Estimated by a model fitted to DFT

Task: estimate the ML-r2SCAN+rVV10 result for I4/mcm Hf2Si(101) on P63/mmc Nb2AlC(0001).
Answer: work of separation 4.12 J/m²